# Values estimated by a neural network for real and hypothetical materials (not simulated directly)

With ML-r2SCAN with HSE06 band edges, we obtain for a Co substitutional on Cu (CoCu) in Cu2CdSiTeSe3 (Cm, no. 8) (remark: further charges may be stable) a (+/0) thermodynamic transition level above the valence band edge of 0.77 eV.

With ML-r2SCAN+rVV10 with HSE06 band edges, we obtain for the 1T-TaS2/MoSi2N4 monolayer contact (remark: this method failed a lab check) an n-SBH of 1.60 eV.

Calculations on the (210) NbWGa surface (Pnma, no. 62) with ML-DFT (r2SCAN) yield a surface energy of 2.33 J/m2.

Calculations on FrKHfF6 (P312) with ML-DFT (r2SCAN) yield a mh of 20.7 m₀.